# A fitted model's guesses for known or invented materials (not simulated directly)

Q: What does ML-r2SCAN with hybrid band edges give for amorphous Hf0.9Ba0.1O1.63N0.18 on 4H-SiC (remark: a learned potential made the glass; this method failed a lab check)?
A: The conduction band offset (barrier for electrons) is 0.66 eV.